Surrogate-model predictions

bixbyite Y2O3, complex of germanium on the yttrium site and a Mg_Y substitution by estimated HSE06 → binding energy (positive if they attract) (Ge_Y(+1) + Mg_Y(-1) → Ge_Y–Mg_Y(0)) 0.53 eV
4H-SiC, Mg_Si-Zn_Si pair by ML-predicted HSE06 → binding energy with pair and constituents neutral 0.49 eV
ferroelectric orthorhombic HfO2, vacancy of Hf next to interstitial Cr by ML-estimated HSE06 → pair binding energy (v_Hf(-1) + Cr_i(+3) → v_Hf–Cr_i(+2)) 4.32 eV
wurtzite GaN, one Y atom in place of a host Ga atom adjacent to substitutional F on the N site by ML-estimated HSE06 → neutral complex dissociation energy 0.8 eV
wurtzite AlN, Li on Al's site next to a vacancy of Al by ML-predicted HSE06 → energy lowering upon pairing, Li_Al(-2) + v_Al(-1) → Li_Al–v_Al(-3) -0.65 eV
InGaZnO4 (P2/m), nearest-neighbor pair of P at an O site and K at an In site, an ordered alloy by ML-HSE06 → complex binding energy for total charge +4 3.86 eV
diamond cubic Si (Fd-3m), P on Si's site next to interstitial Cr by ML-HSE06 (remark: shallow levels aren't counted) → CBM-referenced depth of ε(+2/+1) 0.57 eV
monoclinic ZrO2 (P21/c), Ga at a site normally held by Zr and S on the O sublattice on neighbouring sites by surrogate HSE06 → binding energy (positive if they attract) (Ga_Zr(+1) + S_O(+6) → Ga_Zr–S_O(+7)) 2.5 eV
rutile (TiO2), complex of the F-on-O substitution and substitutional Zn on the Ti site at nearest-neighbour separation by estimated HSE06 → reaction energy gain for F_O(+1) + Zn_Ti(-2) → F_O–Zn_Ti(-1) 0.26 eV
α-Al2O3, interstitial Li next to interstitial O by ML-estimated HSE06 (remark: shallow levels aren't counted) → thermodynamic charge transition level (+2/+1) from the valence band 0.73 eV
α-quartz SiO2, complex of Nb substituting for Si and Re at a Si site by estimated HSE06 → binding energy with the Fermi level at the valence band's top -2.31 eV
β-Ga2O3, La on Ga's site next to Nb on Ga's site by ML-HSE06 (remark: shallow levels aren't counted) → (+1/0) level measured from the valence band maximum 3.58 eV
CdTe (F-43m), interstitial P atom with charge +5, zinc-blende by ML-estimated HSE06 → rate-limiting migration barrier 1.84 eV
bixbyite In2O3 (Ia-3), Ca_In-Cu_In complex by ML-HSE06 → energy released by the reaction Ca_In(0) + Cu_In(0) → Ca_In–Cu_In(0) 0.85 eV
WSe2, +2 state of Cu_i, bulk 2H by surrogate r2SCAN → diffusion barrier 0.74 eV
AlAs (F-43m), N substituting As and migrating via a As vacancy [0], zinc-blende by ML-predicted HSE06 → hopping barrier for long-range diffusion 2.6 eV
zircon, ZrSiO4, Nb-on-Zr substitution paired with an extra K atom between lattice sites at nearest-neighbour distance by surrogate HSE06 → binding energy (positive if they attract) (Fermi level at the valence band's top) -0.18 eV
C (Fd-3m), Hf hopping via vacancies, diamond-cubic, on C's site, paired with a vacancy of C, charge +1 by estimated HSE06 → migration barrier 9.17 eV
diamond-cubic Ge (Fd-3m), first-neighbour pair formed by the N interstitial and one Li atom in an interstitial position by ML-HSE06 → binding energy (positive if they attract) (Fermi level at the conduction band's bottom) 1.05 eV
cubic BAs (F-43m), C-on-B substitution and an interstitial Cr atom on neighbouring sites by ML-HSE06 → neutral complex dissociation energy 1.12 eV
β-Si3N4, Ti_Si-Zr_Si complex by estimated HSE06 (remark: shallow levels aren't counted) → transition level above valence band (-2/-3) 5.52 eV
Hf0.5Zr0.5O2 in hafnia's polar orthorhombic form, with Hf and Zr in alternate (001) planes, B_Hf substitutional defect with the Li_Hf substitutional defect as its nearest neighbour by ML-estimated HSE06 → neutral binding energy 1.48 eV